{"formula": "cubic Pu3NaCs4O12", "sg": "Im-3m, No. 229", "xc": "ML-r2SCAN meta-GGA", "splitting between the top valence band and the next same-spin band [eV]": 0.135}
{"formula": "monoclinic MnAg2Cl4F2", "sg": "C2/m, No. 12", "xc": "ML-r2SCAN+U", "splitting between the top valence band and the next same-spin band [eV]": 0.110}
{"formula": "triclinic C24H24CuN6O8P2", "sg": "P-1, No. 2", "xc": "ML-r2SCAN+rVV10", "splitting between the top valence band and the next same-spin band [eV]": 0.391}
{"formula": "cubic MoVMg2O6", "sg": "Fm-3m, No. 225", "xc": "ML-r2SCAN+U", "splitting between the top valence band and the next same-spin band [eV]": 0.089}
{"formula": "tetragonal GeGdP2O8", "sg": "I4cm, No. 108", "xc": "ML-r2SCAN+U", "splitting between the top valence band and the next same-spin band [eV]": 0.604}
{"formula": "monoclinic CoCaTe3O8", "sg": "C2, No. 5", "xc": "ML-r2SCAN+U", "splitting between the top valence band and the next same-spin band [eV]": 0.036}
{"formula": "trigonal V3OBr7", "sg": "P-3c1, No. 165", "xc": "ML-r2SCAN+U", "splitting between the top valence band and the next same-spin band [eV]": 0.004}
{"formula": "tetragonal C5H4FeO4", "sg": "P4_12_12, No. 92", "xc": "ML-r2SCAN+rVV10", "splitting between the top valence band and the next same-spin band [eV]": 0.000}
{"formula": "orthorhombic Pu2AgTlS4", "sg": "Cmcm, No. 63", "xc": "ML-r2SCAN meta-GGA", "splitting between the top valence band and the next same-spin band [eV]": 0.018}
{"formula": "orthorhombic NiZnSi2O6", "sg": "Pbca, No. 61", "xc": "ML-r2SCAN+U", "splitting between the top valence band and the next same-spin band [eV]": 0.001}
{"formula": "Zn2GaMo3O8", "sg": "P43212", "xc": "ML-r2SCAN+U", "splitting between the top valence band and the next same-spin band [eV]": 0.004}
{"formula": "PbMnFeO6", "sg": "P-31c", "xc": "ML-r2SCAN+U", "splitting between the top valence band and the next same-spin band [eV]": 0.008}
{"formula": "orthorhombic CrY2SbO7", "sg": "Imma, No. 74", "xc": "ML-r2SCAN+U", "splitting between the top valence band and the next same-spin band [eV]": 0.246}
{"formula": "tetragonal FeLaRaO4", "sg": "I4mm, No. 107", "xc": "ML-r2SCAN+U", "splitting between the top valence band and the next same-spin band [eV]": 0.103}
{"formula": "tetragonal CsNiC2N2I", "sg": "P422, No. 89", "xc": "ML-r2SCAN meta-GGA", "splitting between the top valence band and the next same-spin band [eV]": 0.029}
{"formula": "CsNa2NpAs6", "sg": "R3", "xc": "ML-r2SCAN+rVV10", "splitting between the top valence band and the next same-spin band [eV]": 0.078}
{"formula": "Ti12H32CuLi2N18", "sg": "P1", "xc": "ML-r2SCAN+rVV10", "splitting between the top valence band and the next same-spin band [eV]": 0.408}
{"formula": "RbCu2SrCl8", "sg": "P-1", "xc": "ML-r2SCAN+U+rVV10", "splitting between the top valence band and the next same-spin band [eV]": 0.151}
{"formula": "tetragonal Fe2Tb2CaO7", "sg": "P4_2/mnm, No. 136", "xc": "ML-r2SCAN+U", "splitting between the top valence band and the next same-spin band [eV]": 0.000}
{"formula": "Na2IrF6", "sg": "P42/mnm", "xc": "ML-r2SCAN meta-GGA", "splitting between the top valence band and the next same-spin band [eV]": 0.000}
{"formula": "monoclinic WVZnO6", "sg": "C2, No. 5", "xc": "ML-r2SCAN+U", "splitting between the top valence band and the next same-spin band [eV]": 0.931}
{"formula": "rhombohedral HfCr2MgS6", "sg": "R3, No. 146", "xc": "ML-r2SCAN meta-GGA", "splitting between the top valence band and the next same-spin band [eV]": 0.023}
{"formula": "tetragonal GdCsS4", "sg": "P4/nbm, No. 125", "xc": "ML-r2SCAN+rVV10", "splitting between the top valence band and the next same-spin band [eV]": 0.609}
{"formula": "monoclinic BaNiCoS9P2", "sg": "Pm, No. 6", "xc": "ML-r2SCAN+U", "splitting between the top valence band and the next same-spin band [eV]": 0.061}
{"formula": "trigonal BaMoP2O8", "sg": "P-3, No. 147", "xc": "ML-r2SCAN+U", "splitting between the top valence band and the next same-spin band [eV]": 0.038}
{"formula": "Cs3CrH6", "sg": "Fm-3m", "xc": "ML-r2SCAN meta-GGA", "splitting between the top valence band and the next same-spin band [eV]": 0.000}
{"formula": "orthorhombic C2H2Cl2Cu2Se3", "sg": "Pnna, No. 52", "xc": "ML-r2SCAN+rVV10", "splitting between the top valence band and the next same-spin band [eV]": 0.002}
{"formula": "triclinic Ca3Co2O9", "sg": "P1, No. 1", "xc": "ML-r2SCAN+U", "splitting between the top valence band and the next same-spin band [eV]": 0.064}
{"formula": "ZrZnHgMoF12", "sg": "P21/c", "xc": "ML-r2SCAN+U+rVV10", "splitting between the top valence band and the next same-spin band [eV]": 0.004}
{"formula": "Sr2TaMoO6", "sg": "Fm-3m", "xc": "ML-r2SCAN+U", "splitting between the top valence band and the next same-spin band [eV]": 0.417}
{"formula": "orthorhombic VK2S3", "sg": "Cmcm, No. 63", "xc": "ML-r2SCAN+rVV10", "splitting between the top valence band and the next same-spin band [eV]": 0.012}
{"formula": "monoclinic Cd2Mn3Cs9BrCl24", "sg": "Pm, No. 6", "xc": "ML-r2SCAN+U+rVV10", "splitting between the top valence band and the next same-spin band [eV]": 0.012}